Estimated by a model fitted to DFT

formula, system, method, remark, transition level above valence band (+6/+4) [eV]
ferroelectric orthorhombic HfO2, P on the O sublattice in the first coordination shell of substitutional Al on the Hf site, ML-predicted HSE06, shallow levels aren't counted, 1.44